* K3BAs2 (C2/c), S on As's site, in the growth that favours it most: ML-r2SCAN+rVV10 with HSE06 band edges (remark: further charges may be stable) defect formation energy with E_F halfway between the VBM and CBM 1.29 eV